W(110) on GaPO4(01−12) (berlinite structure) by ML-r2SCAN+rVV10 (remark: this method failed a lab check) -> reversible work per unit area to separate the interface into two free surfaces 1.83 J m-2